| crystal | symmetry | system | functional | remark | result |
|---|---|---|---|---|---|
| Ti3AlN(110) (Pm-3m) deposited on InP(110) (F-43m) | - | - | ML-r2SCAN+rVV10 | this method failed a lab check | work of separation 3.24 J/m² |
| NiCa2 | Fd-3m | - | ML-DFT (r2SCAN) | - | predicted band gap 0.00 eV |
| Sn3Gd2As4O17 | C2/c | - | ML-r2SCAN+U | - | formation energy -2.03 eV/atom |
| InAgP2Se6 | R-3 | - | ML-r2SCAN+rVV10 | - | formation energy -0.30 eV/atom |
| a-SiO2/a-HfO2 heterostructure with a ternary oxide interlayer of 50 cation% Sc and 50 cation% In | - | - | ML-DFT (r2SCAN) | a learned potential made the glass; this method failed a lab check; the HfO2 is largely crystalline | threshold shift -0.118 V |
| PaLi3O4 | C2/m | (110) surface plane | ML-DFT (PBEsol) | - | surface energy 0.61 J/m2 |
| Sn2Ag2Se5 | Pm | - | ML-r2SCAN, quasi-harmonic to first order | - | mean linear thermal expansion at 300 K by r2SCAN 11.4 10⁻⁶/K |
| Mg4In5Ga | P4/mmm | (210) surface | ML-DFT (r2SCAN) | - | work function 3.88 eV |
| NiCdLi2F6 | R3 | - | ML-r2SCAN+U | - | electron effective mass 0.62 m_e |
| Cu2LaO4 | C2/m | - | ML-DFT (r2SCAN) | - | formation energy -1.74 eV/atom |
| AlP0.25As0.75/In0.5Al0.125Ga0.375As0.25P0.75 interface, pseudomorphic on Si0.5Ge0.5(001) | - | - | ML-HSE06 + spin-orbit coupling | this method failed a lab check | electron barrier from the first layer into the second 0.17 eV |
| Nd4PTe3 | P-6 | neutral Nd vacancy, Nd-rich | ML-DFT (r2SCAN) | - | formation energy 1.77 eV |
| IrSn contact on AlSb(110) | - | - | ML-DFT (r2SCAN) | - | interface energy 0.34 J/m² |
| Bi2BaSe4 | Imma | (121) surface plane, from the bulk band edges | ML-hybrid DFT (HSE06) | - | ionization potential 5.13 eV |
| Zr5N4 | Pbcn | - | ML-DFT (r2SCAN) | - | formation energy -1.74 eV/atom |
| non-crystalline SnTeSe (atomic ratio Sn:Te:Se = 17:78:5) | - | - | ML-r2SCAN+rVV10 | a learned potential made the glass | formation energy 0.02 eV/atom |
| Al0.3125In0.6875As/In0.1875Ga0.8125As0.9375Sb0.0625 interface, pseudomorphic on Al0.9375Ga0.0625Sb(001) | - | - | ML-HSE06 + spin-orbit coupling | this method failed a lab check | electron barrier from the first layer into the second -0.28 eV |
| Ag(111) on MoO3(100) (molybdite structure) | - | - | ML-r2SCAN+rVV10 with HSE06 band edges | - | electron barrier 0.41 eV |
| Pd17Ag4Hf6Ba3 | P2/m | (001) surface plane | ML-DFT (r2SCAN) | - | surface energy 0.43 J/m2 |
| SnCoCaO4 | P4/n | - | ML-r2SCAN+U+rVV10 | - | electron effective mass 0.39 m_e |
| non-crystalline SiAsSeS (atomic ratio Si:As:Se:S = 15:13:40:32) | - | - | ML-hybrid DFT (HSE06) | a learned potential made the glass | predicted gap without tail states 2.82 eV |
| RhBi contact on SiGe(110) | - | - | ML-r2SCAN with HSE06 band edges | this method failed a lab check | electron barrier 0.78 eV |
| Al7BN8 | Cm | Ga-for-N substitution (Ga_{N}) | ML-r2SCAN with HSE06 band edges | further charges may be stable | transition level above valence band (0/-1) 3.74 eV |
| Rh6SrSbAs3 | P21/m | - | ML-DFT (r2SCAN) | - | shear modulus 61 GPa |
| Cu2Pt8Hf | C2/m | (20-1) surface plane | ML-RPBE | - | adsorption energy of O by RPBE 0.71 eV |
| Na0.5Ag0.5NbO3/Ba0.5Ca0.5GeO3 on LaAlO3(001) | - | - | an ML model of a dielectric-dependent hybrid + spin-orbit coupling | this method failed a lab check | hole barrier from the first layer into the second 0.92 eV |
| HfSnSrO5 | C2/c | - | ML-r2SCAN+U and HSE06 | - | static dielectric constant 18.9 |
| BiAuSr2 | Fm-3m | - | ML-hybrid DFT (HSE06) | - | predicted band gap 0.53 eV |
| β-In0.25Al0.75GaO3/β-Ga0.5Al1.5O3 interface, pseudomorphic on β-Ga2O3(001) | - | - | an ML model of a dielectric-dependent hybrid + spin-orbit coupling | this method failed a lab check | hole barrier from the first layer into the second 0.25 eV |
| Y9Al3GaCoAg3 | Cmcm | - | ML-DFT (r2SCAN) | - | plasma frequency 2.07 eV |
| V2O5 | Pnma | interstitial H | ML-r2SCAN+rVV10 with HSE06 band edges | further charges may be stable | transition level above valence band (+1/0) 2.73 eV |
| SnK2As2 | Ibam | (010) surface plane, from the bulk band edges | ML-hybrid DFT (HSE06) | - | ionization potential 3.38 eV |